Properties predicted by machine learning (not simulated directly):

| Crystal | Symmetry | Method | Transverse sound velocity [km/s] |
|---|---|---|---|
| Ge6 La1 Mn6 | Immm, #71 | ML-r2SCAN | 3.14 |
| CaRhGa6 | P4/mmm | ML-r2SCAN | 2.17 |
| Mg4Ni3 | R-3m | ML-r2SCAN | 3.10 |
| Ba3 O9 Se1 Sn2 | C2/m, #12 | ML-r2SCAN+U | 3.45 |
| Cr1 Mn1 Sb1 Te8 Zr2 | P4/mmm, #123 | ML-r2SCAN+rVV10 | 1.93 |
| Ni8 Rh1 Th2 V2 | C2/m, #12 | ML-r2SCAN | 2.41 |
| Hf3 Ir7 Pd3 Pt3 Rh1 | R-3m, #166 | ML-r2SCAN | 2.60 |
| Ag2 Pt1 Rh1 | P6_3/mmc, #194 | ML-r2SCAN | 2.04 |
| Ca2 Sb9 Sr1 | R-3m, #166 | ML-r2SCAN | 1.62 |
| Sn3(As2O7)2 | P-1 | ML-r2SCAN+rVV10 | 2.45 |
| O7 P2 Sr2 | P2/c, #13 | ML-r2SCAN | 2.99 |
| Ca3 Fe2 Zn7 | R-3m, #166 | ML-r2SCAN | 2.51 |
| Al1 Ni6 Zr1 | P4/mmm, #123 | ML-r2SCAN | 3.28 |
| Al1 Cr1 O6 W1 | P4_2nm, #102 | ML-r2SCAN+U | 4.41 |
| Pt5SbTe | R3m | ML-r2SCAN | 1.33 |
| YbAuSn | Pnma | ML-r2SCAN | 1.69 |
| La6AsSn2Se3 | C2/m | ML-r2SCAN+rVV10 | 2.39 |
| Nd3BiB | Pm-3m | ML-r2SCAN | 2.33 |
| P1 V1 Zr1 | Pnma, #62 | ML-r2SCAN | 4.33 |
| H1 Hf1 Mn7 N7 Pt8 | Pmm2, #25 | ML-r2SCAN | 2.44 |
| Al1 Cu1 Hf1 | Amm2, #38 | ML-r2SCAN | 3.06 |
| Cu1 Si3 Sr2 | Fmmm, #69 | ML-r2SCAN | 3.69 |
| U3NbC4 | P21/m | ML-r2SCAN | 2.86 |
| Co1 Cr2 Ni1 | I4/mmm, #139 | ML-r2SCAN | 3.50 |